Approximate values from a learned model for possibly hypothetical materials (not simulated directly):

According to ML-DFT-r2SCAN, AlZnMgCa (space group F4̄3m) has a crystallographic density Dx of 3.05 g cm⁻³.
According to ML-DFT-r2SCAN, Fe₅Ti₄Ba (space group P4/mmm) has a crystallographic density Dx of 6.12 g cm⁻³.